Surrogate-model predictions for materials that may not exist (not calculations).

Calculations on Cu(i) diffusion in orthorhombic LuCu in No. 62 (path: the easiest) with ML-r2SCAN on a learned potential's paths yield a migration energy of 0.27 eV.